ML estimates (not calculations):

ML-r2SCAN shifted to the HSE06 gap run on monoclinic indium titanium oxide InTi2O5 [C2/m, no. 12] finished: long-wavelength birefringence = 0.15
ML-r2SCAN run on Ba2Hf9As4P4 [P-3m1] finished: total density of states (TDOS) at EF = 0.40 per eV per atom